Estimates, from a fitted model

For cubic SmGa6 (No. 221), the room-temperature ML-estimated elastic constant C11 is 133 GPa.